{"compound": "ErNiB4", "space_group": "I4/mmm", "method": "ML-r2SCAN, quasi-harmonic to first order", "r2SCAN-calculated average linear thermal expansivity at T = 300 K [ppm/K]": 6.9}
{"compound": "orthorhombic Ta2Ti3Nb4Ga6", "space_group": "C222", "method": "ML-r2SCAN, quasi-harmonic to first order", "r2SCAN-calculated average linear thermal expansivity at T = 300 K [ppm/K]": 7.6}
{"compound": "tetragonal VRu2B2", "space_group": "I4/mmm", "method": "ML-r2SCAN, quasi-harmonic to first order", "r2SCAN-calculated average linear thermal expansivity at T = 300 K [ppm/K]": 6.6}
{"compound": "tetragonal Hf2Rh5PtSi", "space_group": "I4mm", "method": "ML-r2SCAN, quasi-harmonic to first order", "r2SCAN-calculated average linear thermal expansivity at T = 300 K [ppm/K]": 7.9}
{"compound": "SrSnB4Rh5", "space_group": "R-3m", "method": "ML-r2SCAN meta-GGA", "average linear thermal expansivity at T = 300 K [ppm/K]": 8.8}
{"compound": "rhombohedral AuBi2Te4", "space_group": "R-3m", "method": "ML-r2SCAN+rVV10, quasi-harmonic to first order", "r2SCAN-calculated average linear thermal expansivity at T = 300 K [ppm/K]": 16.9}
{"compound": "tetragonal Sc5Ni2Bi", "space_group": "I4/mcm", "method": "ML-r2SCAN meta-GGA", "average linear thermal expansivity at T = 300 K [ppm/K]": 14.4}
{"compound": "tetragonal MnAg4", "space_group": "I4/m", "method": "ML-r2SCAN, quasi-harmonic to first order", "r2SCAN-calculated average linear thermal expansivity at T = 300 K [ppm/K]": 19.0}
{"compound": "tetragonal Si7SnOsPt3", "space_group": "P4/mmm", "method": "ML-r2SCAN meta-GGA", "average linear thermal expansivity at T = 300 K [ppm/K]": 8.2}
{"compound": "Ca17InFe2N15", "space_group": "I4mm", "method": "ML-r2SCAN meta-GGA", "average linear thermal expansivity at T = 300 K [ppm/K]": 11.5}
{"compound": "Si14GeC14", "space_group": "Pmn21", "method": "ML-r2SCAN meta-GGA", "average linear thermal expansivity at T = 300 K [ppm/K]": 2.7}
{"compound": "Au6ZnSn2", "space_group": "Cmmm", "method": "ML-r2SCAN, quasi-harmonic to first order", "r2SCAN-calculated average linear thermal expansivity at T = 300 K [ppm/K]": 19.8}
{"compound": "Sr6MgZr(BO3)6", "space_group": "R-3", "method": "ML-r2SCAN meta-GGA", "average linear thermal expansivity at T = 300 K [ppm/K]": 11.4}
{"compound": "In3Fe2Au3Se4", "space_group": "I-42d", "method": "ML-r2SCAN meta-GGA", "average linear thermal expansivity at T = 300 K [ppm/K]": 12.1}
{"compound": "monoclinic Hf5Zr5Fe2Si6", "space_group": "C2/m", "method": "ML-r2SCAN meta-GGA", "average linear thermal expansivity at T = 300 K [ppm/K]": 7.4}
{"compound": "monoclinic Rb2CN2", "space_group": "C2/m", "method": "ML-r2SCAN meta-GGA", "average linear thermal expansivity at T = 300 K [ppm/K]": 27.0}